These calculated values have been blurred a little, so none is exact

approximate hybrid DFT (HSE06) predicts that the Bi–Te complex (BiSi–TeSi) in silicon-I has a pairing energy (Fermi energy at the conduction band edge, energy cost of separating the pair) of 0.76 eV.

approximate hybrid DFT (HSE06) gives the Ge–La complex (GeZr–LaZr) in monoclinic zirconium oxide a pairing energy (Ge_Zr′′ + La_Zr′ ⇌ (Ge_Zr-La_Zr)′′′, energy cost of separating the pair) of 0.02 eV.

approximate hybrid DFT (HSE06) predicts that Mg on Sc's site next to N on O's site in cubic Sc2O3 (Ia-3) has a pairing energy (Mg_Sc′ + N_O× ⇌ (Mg_Sc-N_O)′, energy cost of separating the pair) of 0.36 eV.

approximate hybrid DFT (HSE06) predicts that the Ba–Zr complex (BaHf–ZrHf) in monoclinic hafnium dioxide (#14) (remark: the host may rearrange around Ba_Hf–Zr_Hf(0); the host may rearrange around Ba_Hf(0)) has a pairing energy (neutral defects, energy cost of separating the pair) of 0.48 eV.

approximate hybrid DFT (HSE06) gives the F–N complex (FO–NO) in hafnon (hafnium orthosilicate) (remark: F_O–N_O(+5) may not be converged; the host may rearrange around F_O–N_O(+5); N_O(+5) may not be converged; the host may rearrange around N_O(+5)) a pairing energy (Fermi energy at the valence band edge, energy cost of separating the pair) of -2.64 eV.

approximate hybrid DFT (HSE06) predicts that the Al–S complex (AlGa–SN) in α-gallium(III) nitride has a pairing energy (Fermi energy at mid-gap, energy cost of separating the pair) of -0.15 eV.

approximate hybrid DFT (HSE06) gives the Si–O complex (Si_C–Oᵢ) in 4H-silicon carbide a pairing energy (neutral defects, energy cost of separating the pair) of 0.53 eV.

approximate hybrid DFT (HSE06) gives the F–vacancy complex (FO–VMg) in rocksalt magnesia a pairing energy (Fermi energy at the valence band edge, energy cost of separating the pair) of 0.57 eV.

approximate hybrid DFT (HSE06) gives the F–H complex (F_O–Hᵢ) in β-gallia (#12) a pairing energy (F_O• + Hᵢ• + 2 e⁻ ⇌ (F_O-Hᵢ)×, energy cost of separating the pair) of 0.37 eV.

approximate hybrid DFT (HSE06) gives the Cl–Zn complex (ClO–ZnAl) in corundum (aluminium oxide) a pairing energy (Fermi energy at the valence band edge, energy cost of separating the pair) of 0.56 eV.

approximate hybrid DFT (HSE06) predicts that the Zn–vacancy complex (ZnCu–VCu) in cuprite dicopper oxide has a pairing energy (Zn_Cu• + V_Cu′ ⇌ (Zn_Cu-V_Cu)×, energy cost of separating the pair) of 1.25 eV.

approximate hybrid DFT (HSE06) predicts that the C–vacancy complex (CSi–VSi) in zincblende SiGe (#216) (chemically ordered alloy) (remark: C_Si–v_Si can rearrange into a lower defect; C_Si(0) can rearrange into a lower defect) has a pairing energy (C_Si× + V_Si′ ⇌ (C_Si-V_Si)′, energy cost of separating the pair) of 0.21 eV.

approximate hybrid DFT (HSE06) gives the Cu–vacancy complex (CuGa–VAs) in ZB gallium(III) arsenide (remark: v_As can rearrange into a lower defect) a pairing energy (neutral defects, energy cost of separating the pair) of 1.96 eV.

approximate hybrid DFT (HSE06) gives Hf on In's site next to interstitial H in InGaZnO4 (P2/m) (an ordered alloy) a pairing energy (Fermi energy at the valence band edge, energy cost of separating the pair) of 0.29 eV.

approximate hybrid DFT (HSE06) predicts that the P–P complex (PSi–PSi) in beta-silicon nitride (remark: some electrons of P_Si–P_Si(-4) may be the host's own; P_Si–P_Si(-4) may not be converged; some electrons of P_Si(-3) may be the host's own) has a pairing energy (P_Si′′′ + P_Si′ ⇌ (P_Si-P_Si)′′′′, energy cost of separating the pair) of -0.37 eV.

approximate hybrid DFT (HSE06) gives Ga on Ge's site next to interstitial F in diamond-cubic Ge (Fd-3m) a pairing energy (Fermi energy at mid-gap, energy cost of separating the pair) of 0.12 eV.

approximate hybrid DFT (HSE06) predicts that the Sn–O complex (Sn_In–Oᵢ) in c-indium sesquioxide has a pairing energy (Fermi energy at mid-gap, energy cost of separating the pair) of -0.14 eV.

approximate hybrid DFT (HSE06) predicts that the La–Mg complex (LaHf–MgHf) in HZO (#7) (chemically ordered alloy) (remark: the host may rearrange around La_Hf–Mg_Hf(+2); the host may rearrange around La_Hf(+1); the host may rearrange around Mg_Hf(+1); a lower state of Mg_Hf(+1) may be missing) has a pairing energy (La_Hf• + Mg_Hf• ⇌ (La_Hf-Mg_Hf)••, energy cost of separating the pair) of 0.6 eV.

approximate hybrid DFT (HSE06) gives the Al–Be complex (AlC–BeC) in diamond (carbon) a pairing energy (Al_C× + Be_C× ⇌ (Al_C-Be_C)×, energy cost of separating the pair) of 4.87 eV.

approximate hybrid DFT (HSE06) gives the Al–S complex (AlSi–SO) in low quartz (silicon dioxide) a pairing energy (Al_Si× + S_O• ⇌ (Al_Si-S_O)•, energy cost of separating the pair) of 1.73 eV.

approximate hybrid DFT (HSE06) gives the C–H complex (C_As–Hᵢ) in c-boron arsenide a pairing energy (neutral defects, energy cost of separating the pair) of 2.77 eV.

approximate hybrid DFT (HSE06) gives a tellurium divacancy (VTe–VTe) in zincblende cadmium telluride a pairing energy (Fermi energy at the conduction band edge, energy cost of separating the pair) of 0.56 eV.

approximate hybrid DFT (HSE06) predicts that the Ca–Hf complex (CaLa–HfAl) in rhombohedral lanthanum aluminum oxide has a pairing energy (Fermi energy at the valence band edge, energy cost of separating the pair) of -0.04 eV.

approximate hybrid DFT (HSE06) predicts that the In–N complex (InSn–NO) in α-stannous oxide has a pairing energy (neutral defects, energy cost of separating the pair) of 0.17 eV.

approximate hybrid DFT (HSE06) gives the Re–vacancy complex (ReW–VW) in 2H-tungsten diselenide (remark: the donor level of Re_W is probably too deep) a pairing energy (Re_W× + V_W′′ ⇌ (Re_W-V_W)′′, energy cost of separating the pair) of 1.06 eV.

approximate hybrid DFT (HSE06) gives the Al–F complex (AlSi–FO) in disilicon dinitride oxide (#36) a pairing energy (Fermi energy at the valence band edge, energy cost of separating the pair) of 0.55 eV.

approximate hybrid DFT (HSE06) gives the B–vacancy complex (BBe–VO) in bromellite (beryllia) (remark: B_Be–v_O can rearrange into a lower defect) a pairing energy (B_Be• + V_O× ⇌ (B_Be-V_O)•, energy cost of separating the pair) of 0.1 eV.

approximate hybrid DFT (HSE06) predicts that the N–Ta complex (NO–TaSn) in cassiterite (stannic oxide) (remark: N_O–Ta_Sn(+6) may not be converged; the host may rearrange around N_O–Ta_Sn(+6); N_O(+5) can rearrange into a lower defect; N_O(+5) may not be converged; the host may rearrange around N_O(+5)) has a pairing energy (N_O••••• + Ta_Sn• ⇌ (N_O-Ta_Sn)••••••, energy cost of separating the pair) of -0.41 eV.

approximate hybrid DFT (HSE06) gives the C–Zr complex (CN–ZrAl) in 2H-aluminum nitride a pairing energy (C_N• + Zr_Al• + h⁺ ⇌ (C_N-Zr_Al)•••, energy cost of separating the pair) of -0.26 eV.

approximate hybrid DFT (HSE06) predicts that a vacancy of O next to a vacancy of O in cubic Y2O3 (Ia-3) has a pairing energy (neutral defects, energy cost of separating the pair) of -0.13 eV.

approximate hybrid DFT (HSE06) predicts that the Zn–vacancy complex (ZnIn–VP) in zincblende indium(III) phosphide has a pairing energy (Zn_In′ + V_P••• ⇌ (Zn_In-V_P)••, energy cost of separating the pair) of 1.82 eV.

approximate hybrid DFT (HSE06) predicts that the S–S complex (SP–SP) in 3C-gallium(III) phosphide (remark: the host may rearrange around S_P–S_P(0)) has a pairing energy (neutral defects, energy cost of separating the pair) of 1.12 eV.